Values estimated by a neural network for known or invented materials (not first-principles results)

* Ca3MnNi3O8 (R-3m): ML-r2SCAN+U shifted to the HSE06 gap η_max of an ideal 0.5 μm thick solar cell (direct transitions only) 0.7 %
* Al2AsGeK (P63mc): ML-r2SCAN+rVV10 shifted to the HSE06 gap η_max of an ideal 0.5 μm thick solar cell (direct transitions only) 18.7 %